Learned estimates of DFT results for real and hypothetical materials (not first-principles results).

formula	space group	functional	bulk modulus [GPa]
Sn6ONb2	Pnnm	ML-r2SCAN	62